A fitted model's guesses (not calculations)

We ran ML-r2SCAN+rVV10 with HSE06 band edges on a CaNb<sub>2</sub>O<sub>4</sub>(010)/K<sub>2</sub>S<sub>3</sub>(100) junction and found that its valence band offset (CaNb<sub>2</sub>O<sub>4</sub> relative to K<sub>2</sub>S<sub>3</sub>) is 1.66 eV. When a SrZnO<sub>2</sub>(100)/BaZnO<sub>2</sub>(10-10) junction is calculated with ML-r2SCAN+rVV10 with HSE06 band edges, the valence band offset (SrZnO<sub>2</sub> relative to BaZnO<sub>2</sub>) is 0.27 eV. When a XeIF<sub>7</sub>(001)/InSb(100) junction, coincidence cell 2 is calculated with ML-r2SCAN+rVV10 with HSE06 band edges, the valence band offset (XeIF<sub>7</sub> relative to InSb) is -3.39 eV. When a MgO<sub>2</sub>H<sub>2</sub>(0001)/MgSiN<sub>2</sub>(100) junction is calculated with ML-r2SCAN+rVV10 with HSE06 band edges, the valence band offset (MgO<sub>2</sub>H<sub>2</sub> relative to MgSiN<sub>2</sub>) is -1.89 eV. When a NaCl(100)/AgInTe<sub>2</sub>(001) junction is calculated with ML-r2SCAN+rVV10 with HSE06 band edges, the valence band offset (NaCl relative to AgInTe<sub>2</sub>) is -1.95 eV. When a Rb<sub>2</sub>HgO<sub>2</sub>(101)/AgCuS(110) junction, coincidence cell 2 is calculated with ML-r2SCAN+rVV10 with HSE06 band edges, the valence band offset (Rb<sub>2</sub>HgO<sub>2</sub> relative to AgCuS) is -1.50 eV. We ran ML-r2SCAN+rVV10 with HSE06 band edges on R-3m KErS2(10-14) on Pnma LaFeO3(110) (remark: 4f levels left out) and found that its valence band offset (KErS<sub>2</sub> relative to LaFeO<sub>3</sub>) is 1.34 eV. When an AgScO<sub>2</sub>(01-12)/In<sub>2</sub>Ge<sub>2</sub>O<sub>7</sub>(110) junction is calculated with ML-r2SCAN+rVV10 with HSE06 band edges, the valence band offset (AgScO<sub>2</sub> relative to In<sub>2</sub>Ge<sub>2</sub>O<sub>7</sub>) is 1.85 eV.